Properties predicted by machine learning for possibly hypothetical materials:

formula, theory, remark, εs
Sc₀.₄₈Al₀.₄₁Zn₀.₁₁O₁.₄₅ glass, ML-r2SCAN, a learned potential made the glass, 14.4
Ta₀.₆₉Hf₀.₃₁O₂.₃₄ glass, ML-r2SCAN, a learned potential made the glass, 18.3
amorphous Al43Ba40Hf17 oxide, ML-r2SCAN, a learned potential made the glass, 12.5
indium zinc oxide glass (Zn/(In+Zn) = 0.05), ML-r2SCAN, a learned potential made the glass, 15.9
Al₀.₅₁Ti₀.₂₅Nb₀.₁₃Hf₀.₁₁O₁.₈₁ glass, ML-r2SCAN, a learned potential made the glass, 15.8
Nb₀.₅₈Ti₀.₂₅Hf₀.₁₇O₂.₂₉ glass, ML-r2SCAN, a learned potential made the glass, 23.8
Ti₀.₆₆La₀.₂₃Ta₀.₁₁O₁.₉₄ glass, ML-r2SCAN, a learned potential made the glass, 27.8
amorphous Ag6Se83Te11, ML-r2SCAN, a learned potential made the glass, 15.1
amorphous Nb83Ba17 oxide, ML-r2SCAN, a learned potential made the glass, 21.4
amorphous Hf44Al34La13Ta9 oxide, ML-r2SCAN, a learned potential made the glass, 16.7
silicon lanthanum boron oxynitride glass (Si₀.₈La₀.₁₁B₀.₀₉O₁.₆₀₃N₀.₁₉₈), ML-r2SCAN, a learned potential made the glass, 6.09
amorphous Zn71Ga18Fe11 oxide, ML-r2SCAN, a learned potential made the glass, 12.5
Ba₀.₇₇Zr₀.₁₄Nb₀.₀₉O₁.₂₇ glass, ML-r2SCAN, a learned potential made the glass, 17.4
Ta₀.₉₄Ti₀.₀₆O₂.₄₇ glass, ML-r2SCAN, a learned potential made the glass, 19.8
Hf₀.₅₄Ti₀.₂₄Al₀.₁₁La₀.₁₁O₁.₈₉ glass, ML-r2SCAN, a learned potential made the glass, 20.5
Hf₀.₆₄Mg₀.₂₉Nb₀.₀₇O₁.₇₅ glass, ML-r2SCAN, a learned potential made the glass, 18.0
silicon yttrium zirconium oxynitride glass (Si₀.₅₃Y₀.₂₄Zr₀.₂₃O₁.₃₆₇N₀.₃₄₂), ML-r2SCAN, a learned potential made the glass, 12.2
amorphous Al91Ni9 oxide, ML-r2SCAN, a learned potential made the glass, 8.8
Ge₀.₅₂Al₀.₃₆P₀.₁₂O₁.₈₈ glass, ML-r2SCAN, a learned potential made the glass, 6.41
Si₀.₅₆Te₀.₄₄Ox glass, ML-r2SCAN, a learned potential made the glass, 9.2
amorphous Al28B26Ge26Si20 oxide, ML-r2SCAN, a learned potential made the glass, 5.23
amorphous W53Si27Ni20 oxide, ML-r2SCAN, a learned potential made the glass, 7.7
amorphous Al93Y7 oxynitride with 43% N, ML-r2SCAN, a learned potential made the glass, 10.2
Te₀.₄₃Ge₀.₃₅S₀.₂₂ glass, ML-r2SCAN, a learned potential made the glass, 18.5